# Neural-network predictions for materials that may not exist

With ML-r²SCAN+rVV10, we obtain for a neutral H vacancy in Rb2Si4GeH2Au2Br9 in C2/m (H-rich) an E_form of 0.9 eV.